Estimates for ideal, clean interfaces

Formula & Method & Remark & Work of separation [J/m²] \\
\hline
tetragonal CoPt(001) grown on hexagonal AgCoO2(10-10) & ML-predicted r2SCAN+rVV10 & this method failed a lab check: work of separation & 2.51 \\
rutile-type RuO2(110) grown on hexagonal NbN(10-10) & ML-predicted r2SCAN+rVV10 & - & 1.55 \\
Pna21 ZnSiN2(010) on Ia-3 In2O3(100) & ML-predicted r2SCAN+rVV10 & - & 1.79 \\
Cmcm YGe(111) on F-43m GaP(110) & ML-predicted r2SCAN+rVV10 & this method failed a lab check: work of separation & 1.39 \\
γ-Sr2GeSe4(100) grown on orthorhombic LiC(011) & ML-predicted r2SCAN+rVV10 & - & 0.41 \\
Pm-3m Ti3AlN(110) on Pm-3m TmAu(110) & ML-predicted r2SCAN+rVV10 & - & 3.14 \\
TaN(10-10) [P-6m2] grown on orthorhombic InI(111) & ML-predicted r2SCAN+rVV10 & this method failed a lab check: work of separation & 0.42 \\
Li(110)/HfSi2(111) (C49 type) & ML-predicted r2SCAN+rVV10 & this method has passed no lab check, and failed one on pairs that react & 2.06 \\
β-MoTe2(001) grown on tetragonal YPO4(100) & ML-predicted r2SCAN+rVV10 & this method failed a lab check: work of separation & 0.37 \\
Fm-3m ThSe(100) on Pm-3m YB6(111) & ML-predicted r2SCAN+rVV10 & - & 1.52 \\
cubic MgSe2(100) grown on tetragonal PrOI(001) & ML-predicted r2SCAN+rVV10 & - & 0.21 \\
tetragonal Bi2O2Se(101) grown on ε-GaSe(0001) & ML-predicted r2SCAN+rVV10 & - & 0.29 \\